Estimates, from a fitted model

ML-estimated bulk modulus [GPa]:
Br2Co4O7SiTe: 58
Mn0.7Cr0.3S: 64
W0.95Fe0.05: 318
Cl2O10Pt3S4: 20.5
MoO4Sn: 200
GaGe8: 68
Bi2Fe2O7Sr: 95
Ba2BiO3Br: 36.1
Tm0.98Sm0.02PO4: 157
Mo3Ni2S: 248
AuSCl: 20.1
H3KSr (Pm-3m, No. 221): 23.8
C4Fe4Si: 205
Co3As0.3S0.7: 162
scandium dioxide (Fm-3m, No. 225): 209
I7Nb3: 22.0
Br2Co2O5S2 (P-4, No. 81): 22.8
SrNaF3: 55
KO3W (Pnma, No. 62): 192
B2F10HTb: 26.3
Er(GaS2)3: 53
Bi2CaEu2F4S4: 62
BaRh9Zr2: 170
Ag3CuO2: 80